Tb3Si6N11 in No. 100 by ML-DFT (r2SCAN) => bulk modulus B0 164 GPa
β-Al1.25In0.5Ga0.25O3/β-Al0.25In0.25Ga1.5O3 heterojunction, pseudomorphic on β-Ga2O3(001) by an ML model of a dielectric-dependent hybrid + spin-orbit coupling (remark: this method failed a lab check) => Ec(β-Al0.25In0.25Ga1.5O3) - Ec(β-Al1.25In0.5Ga0.25O3) -0.41 eV
ZnSnF4 (zinc tin fluoride) in No. 52, (111) facet, from the bulk band edges by ML-DFT (r2SCAN) => ionization energy 6.29 eV
Ca2Rh4Al3 in Cmce by ML-DFT (r2SCAN) => rigidity modulus 48.7 GPa
GaN/GaAs0.875Sb0.125 heterojunction, pseudomorphic on InP(001) by ML-HSE06 + spin-orbit coupling (remark: this method failed a lab check) => Ev(GaN) - Ev(GaAs0.875Sb0.125) -0.85 eV
Na2ThN2 (sodium thorium nitride) in No. 10 by ML-hybrid DFT (HSE06) => estimated E_gap 1.93 eV
Ag3GeP7 in No. 11 by ML-GW (G₀W₀@HSE06) => estimated E_gap 0.98 eV
BeGeN2 in No. 33, Be antisite on the N site by ML-DD-RSH-CAM (remark: further charges may be stable) => donor level (+1/0) above Ev 2.93 eV
Sr2ScNbO6 (strontium scandium niobium oxide) in No. 12 by ML-hybrid DFT (HSE06) => estimated E_gap 4.54 eV
Ga8N7P in No. 216, O dopant on a N site by ML-hybrid DFT (HSE06) (remark: further charges may be stable) => acceptor level (0/-1) above Ev 2.80 eV
RbNaMo3O10 (rubidium sodium molybdenum oxide) in No. 62, migration of the Na vacancy, ion charge: 1, path: the easiest by ML-HSE06 on a learned potential's paths => diffusion barrier 1.23 eV
BaSrTa4Al2In2 in No. 164, (10-10) facet by ML-DFT (r2SCAN) => E_vac − EF 3.18 eV
monolayer PbI2 on NiSi2(111) by ML-r²SCAN+rVV10 => unrelaxed interfacial cleavage energy 0.24 J/m²
Nb3Sb(PO4)6 in I4/mcm by ML-r²SCANh => formation enthalpy -2.47 eV/atom
ordered inverse spinel dizinc stannate in No. 91 by ML-hybrid DFT (HSE06) => estimated E_gap 3.28 eV
Th3B2C3 in No. 10 by ML-r²SCAN+rVV10 => estimated E_gap 0.00 eV